Read every value below as a machine-learned estimate of what the stated method would give, not as a calculation or measurement. Some random noise has been added.

Estimated segregation energy (energy change on moving the dopant from inside the semiconductor to its most stable interface site) for Lu on Si(111) with one Nb atom in an interstitial position at the interface (remark: an idealized interface) (ML-estimated r2SCAN meta-GGA): -3.1 eV.
For a zinc–hafnium defect pair (Zn_i–Hf_i) in Ge, we find the ML-estimated HSE06 hybrid DFT pair binding energy (neutral pair from neutral constituents, energy cost of separating the pair) to be 1.3 eV.
The ML-estimated HSE06 hybrid DFT result for the binding energy E_b (> 0 is attractive) for neutral pair from neutral constituents of a pair made of an interstitial carbon atom and palladium incorporated on the silicon sublattice in zinc-blende Si0.5Ge0.5 (an ordered alloy) is about 1.4 eV.
At the ML-estimated HSE06 hybrid DFT level, the trapping energy (energy released when the neutral cluster binds one more neutral interstitial) for the Cr_i defect attached to a vacancy whose nearest neighbours include three Bi in diamond cubic Si (Fd-3m) is 1.2 eV.
The ML-estimated HSE06 hybrid DFT result for the binding energy of the complex for neutral pair from neutral constituents (positive = bound) of the chromium–vacancy complex (Cr(i)–V(O)) in rutile tin(IV) oxide (P42/mnm) is 1.2 eV.
According to ML-estimated HSE06 hybrid DFT, the binding energy (positive if they attract) (between neutral defects) for the Zr_Ge-Tiᵢ associate in diamond-cubic germanium (Fd-3m, #227) equals 1.5 eV.
[ML-estimated r2SCAN meta-GGA] The segregation energy (energy change on moving the dopant from inside the semiconductor to its most stable interface site) for MoSi2 (MoSi2 type) on Ge(100) with a single Na interstitial at the interface (remark: an idealized interface) is about -2.1 eV.
